Machine-learning estimates, not calculations

## wurtzite BeO (P63mc), nearest-neighbour configuration of substitutional F on the O site and the Ni interstitial
ML-estimated HSE06 results
remark: shallow levels aren't counted
ε(+3/+2) − E_V: 1.99 eV